Machine-learning estimates, not calculations

Cmc2$_{1}$ BaZnF$_{4}$(110) with a Pm$\bar{3}$m NbIr$_{3}$(110) overlayer was studied in surrogate r2SCAN+rVV10 (remark: this method failed a lab check: work of separation), where its work of separation equals 1.84 J/m².

Within surrogate r2SCAN+rVV10, Fm$\bar{3}$m NbC(100) with a C2/c Pd$_{5}$B$_{2}$(201) overlayer is found to have a work of separation of 2.23 J/m².

Pm$\bar{3}$m NiAl(110) with a Cmce CoGe$_{2}$(110) overlayer was studied in surrogate r2SCAN+rVV10, where its work of separation equals 2.71 J/m².

Pnna BiNbO$_{4}$(010) with an I4/mmm MoSi$_{2}$(110) overlayer was studied in surrogate r2SCAN+rVV10 (remark: this method failed a lab check: work of separation), where its work of separation equals 0.6 J/m².

Within surrogate r2SCAN+rVV10, I4/mmm MoSi$_{2}$(101) with an Im$\bar{3}$m W(110) overlayer is found to have a work of separation of 4.57 J/m².

Within surrogate r2SCAN+rVV10, I4/mcm CuAl2(211) on P63/mcm Hf5Al3N(10-11) is found to have a work of separation of 3.16 J/m².

Rh(001) on SrHfO3(001) (orthorhombic perovskite structure) was studied in surrogate r2SCAN+rVV10 (remark: this method failed a lab check: a work of adhesion's change between two substrates), where its work of separation equals 1.69 J/m².

R3m MoS$_{2}$(0001) with an I4/mmm Ba$_{2}$PbO$_{4}$(110) overlayer was studied in surrogate r2SCAN+rVV10, where its work of separation equals 0.41 J/m².

Co(0001) on OsO2(110) (rutile structure) was studied in surrogate r2SCAN+rVV10 (remark: this method has passed no lab check, and failed one on pairs that react), where its work of separation equals 2.56 J/m².

P$\bar{3}$m1 HfS$_{2}$(0001) with a P$\bar{3}$m1 SrMg$_{2}$As$_{2}$(0001) overlayer was studied in surrogate r2SCAN+rVV10, where its work of separation equals 0.58 J/m².

Fd-3m LaPt2(110) on R-3m NaYS2(10-14) was studied in surrogate r2SCAN+rVV10 (remark: this method failed a lab check: work of separation), where its work of separation equals 1.36 J/m².

Fm-3m Ir(100) on C2/c Ta2O5(110) was studied in surrogate r2SCAN+rVV10 (remark: this method failed a lab check: work of separation), where its work of separation equals 1.43 J/m².

Within surrogate r2SCAN+rVV10, I4$_{1}$md TaP(103) with an I4$_{1}$/amd YSi$_{2}$(001) overlayer is found to have a work of separation of 1.87 J/m².

Within surrogate r2SCAN+rVV10, P4$_{2}$/nmc HfO$_{2}$(100) with a Pm$\bar{3}$m VRh$_{3}$(100) overlayer (remark: this method failed a lab check: work of separation) is found to have a work of separation of 2.23 J/m².

gallium borate (10-11) [R-3c] on barium nickelate (11-20) [P6<sub>3</sub>/mmc] was studied in surrogate r2SCAN+rVV10, where its work of separation equals 1.12 J/m².

R$\bar{3}$m KErTe$_{2}$(0001) with a Fm$\bar{3}$m ZrN(100) overlayer was studied in surrogate r2SCAN+rVV10 (remark: this method failed a lab check: work of separation), where its work of separation equals 0.23 J/m².

I4/mcm Nb5Si3(110) on Pm-3m MgAg(100) was studied in surrogate r2SCAN+rVV10, where its work of separation equals 2.59 J/m².

Within surrogate r2SCAN+rVV10, Y(0001) on top of Nb$_{2}$C(0001) (anti-CdI2 type) (remark: this method has passed no lab check, and failed one on pairs that react) is found to have a work of separation of 3.43 J/m².

Ir(111) on top of TiC(001) (rock salt type) was studied in surrogate r2SCAN+rVV10 (remark: this method has passed no lab check, and failed one on pairs that react), where its work of separation equals 3.47 J/m².

Within surrogate r2SCAN+rVV10, C2/m SrBi2O4(100) on P4mm BaTiO3(210) is found to have a work of separation of 0.65 J/m².

Cm AlGa$_{3}$N$_{4}$(010) [wurtzite (11-20)] with a P2$_{1}$/m HfSe$_{3}$(10$\bar{1}$) overlayer was studied in surrogate r2SCAN+rVV10, where its work of separation equals 0.51 J/m².

R$\bar{3}$m KPrTe$_{2}$(10$\bar{1}$4) with a Pm$\bar{3}$m TiRe(100) overlayer was studied in surrogate r2SCAN+rVV10 (remark: this method failed a lab check: work of separation), where its work of separation equals 1.79 J/m².

Within surrogate r2SCAN+rVV10, Fm-3m Ag(110) on I41/amd Mg2NF(100) (remark: this method failed a lab check: work of separation) is found to have a work of separation of 1.01 J/m².

Within surrogate r2SCAN+rVV10, Fm-3m SrF2(110) on Pbam PbZrO3(001) is found to have a work of separation of 1.06 J/m².